crystal	theory	remark	ideal work of separation [J/m2]
Bi₄Se₃(0001) (R3̄m) grown on SrGeTeO₆(112̄2) (P312)	ML-r2SCAN+rVV10	this method failed a lab check	0.42
tungsten(110) (Im3̄m) grown on SrNb₆O₁₆(010) (Amm2)	ML-r2SCAN+rVV10	this method failed a lab check	2.23
praseodymium oxychloride (001) (P4/nmm) grown on zinc orthostannate (001) (Imma) [spinel (100)]	ML-r2SCAN+rVV10	this method failed a lab check	0.64
potassium magnesium fluoride (110) (Pm3̄m) grown on Ba₂NF(0001) (R3̄m)	ML-r2SCAN+rVV10	this method failed a lab check	0.81
Fm-3m SrS(100) on Pnma BiCuS2(001)	ML-r2SCAN+rVV10	this method failed a lab check	0.52
palladium disulfide (001) (Pbca) grown on potassium auride oxide (110) (Pm3̄m)	ML-r2SCAN+rVV10	this method failed a lab check	0.44
platinum diphosphide (100) (Pa3̄) grown on zinc indium selenide (100) (I4̄)	ML-r2SCAN+rVV10	this method failed a lab check	0.95
rhenium(0001) (P6₃/mmc) grown on aluminum antimonide (110) (F4̄3m)	ML-r2SCAN+rVV10	this method failed a lab check	2.42
Pnma GeS(100) on R3m Sb2TeO2(0001)	ML-r2SCAN+rVV10	this method failed a lab check	0.31
P4/mmm Ba2Nb5O9(001) on I4/mmm TiAl3(001), fit 3	ML-r2SCAN+rVV10	this method failed a lab check	2.00
HoHg(111) (Pm3̄m) grown on CoPt(101) (P4/mmm)	ML-r2SCAN+rVV10	this method failed a lab check	3.28
I4/mcm V5Si3(110) on F-43m GaSb(110)	ML-r2SCAN+rVV10	this method failed a lab check	2.36